Machine-learning estimates, not calculations

Crystal, Space group, System, Functional, Result
2H-MoS2, P63/mmc, Ta atom occupying a Mo site next to a N interstitial, ML-HSE06, binding energy when E_F lies at mid-gap 0.64 eV
4H-SiC, -, complex of the H interstitial and Ge substituting for Si at nearest-neighbour separation, ML-HSE06, pair binding energy at total charge +1 0.14 eV
cubic diamond (C), -, interstitial Ni atom and an interstitial Mn atom on neighbouring sites, ML-predicted HSE06, charge-neutral pair binding energy 2.46 eV
zinc-blende SiGe, F-43m, "F at an interstitial site and the Sb_Si substitutional defect side by side, an ordered alloy", ML-HSE06, equilibrium binding energy at the conduction band's bottom 0.41 eV
cubic InP, F-43m, V_P-Na_i pair, ML-estimated HSE06, binding energy (Fermi level at the valence band's top) -0.48 eV
zinc-blende GaAs, -, Ni_Ga-S_As pair, ML-predicted HSE06, energy gain upon Ni_Ga(-1) + S_As(+1) → Ni_Ga–S_As(0) 0.53 eV
alpha-Al2O3, -, Be at an interstitial site directly beside Si at a site normally held by Al, surrogate HSE06, binding energy (positive if they attract) (Si_Al(-3) + Be_i(0) → Si_Al–Be_i(-3)) 2.13 eV
monoclinic ZrO2, -, Ga on Zr's site next to W on Zr's site, ML-estimated HSE06, binding energy (attraction positive) for Ga_Zr(-1) + W_Zr(-1) → Ga_Zr–W_Zr(-2) -0.02 eV
monoclinic HfO2, P21/c, Te substituting for O and one Ni atom in an interstitial position on neighbouring sites, ML-estimated HSE06, binding energy (positive if they attract) (between neutral defects) 0.8 eV
wurtzite AlN, -, Fe_Al-Li_i pair, estimated HSE06, charge-conserving binding energy for Fe_Al(-1) + Li_i(+1) + e⁻ → Fe_Al–Li_i(-1) 1.16 eV
rock-salt MgO, -, C_O-Sn_Mg pair, surrogate HSE06, binding energy of the complex formed via C_O(0) + Sn_Mg(+2) → C_O–Sn_Mg(+2) 1 eV
alpha-GaN, -, fluorine atom at an interstitial site beside copper substituting for gallium, estimated HSE06, binding energy (positive if they attract) (Cu_Ga(-1) + F_i(-1) → Cu_Ga–F_i(-2)) -0.02 eV
Ge-I, -, nearest-neighbour configuration of the Ni_i defect and B at a site normally held by Ge, estimated HSE06, binding energy for all-neutral constituents 0.3 eV
bixbyite In2O3, -, Be in place of one In atom paired with substitutional Ti on the In sublattice, ML-estimated HSE06, binding energy (positive if they attract) (Fermi level at the host's own trapped hole's level) -0.02 eV
β-Ga2O3, -, In substituting for Ga paired with one Co atom in an interstitial position at nearest-neighbour distance, ML-estimated HSE06, stabilization energy of the pair in In_Ga(0) + Co_i(+1) → In_Ga–Co_i(+1) -0.01 eV
bulk hexagonal BN, -, vacancy on the N sublattice immediately neighbouring Ba on the B sublattice, ML-HSE06, reaction energy gain for Ba_B(-1) + v_N(+1) → Ba_B–v_N(0) 5.34 eV
"hafnon, HfSiO4", -, tantalum substituting for hafnium beside a niobium atom occupying a hafnium site, surrogate HSE06, fixed-charge binding energy (q = -1) 0.39 eV
hexagonal La2O3, P-3m1, one Mg atom in place of a host La atom directly beside the C_La substitutional defect, ML-HSE06, "binding energy, neutral complex from neutral partners 4.56 eV"
zinc-blende BAs, -, Ti on B's site next to interstitial N, surrogate HSE06, binding energy (positive if they attract) (Fermi level at the conduction band's bottom) 0.6 eV
alpha-quartz SiO2, P3221, P occupying one Si site paired with interstitial K at nearest-neighbour distance, estimated HSE06, binding energy at E_F = mid-gap -1.16 eV
HfZrO4, Pc, "F at a site normally held by O directly beside Si on the Hf sublattice, an ordered alloy", ML-predicted HSE06, Fermi-level-dependent binding energy at the host's own trapped hole's level -0.14 eV
c-Si, -, Al replacing a Si atom paired with a Mn atom at an interstitial site, surrogate HSE06, pair binding energy at total charge +1 1.2 eV